| Crystal | Symmetry | Method | Remark | Result |
|---|---|---|---|---|
| PdGe23N32 | R-3m | ML-r2SCAN | - | optical dielectric constant calculated with r2SCAN 6.9 |
| Al–Ta–Si–O glass (13.5 at.% Al, 11.4 at.% Ta, 8.8 at.% Si and 66.3 at.% O) | - | ML-r2SCAN | a learned potential made the glass | estimated band gap E$_g$ including band-tail states 3.8 eV |